Ti2La (P-3, trigonal); ML-PBEsol + spin-orbit coupling; phonon-limited resistivity at 300 K 167 μΩ cm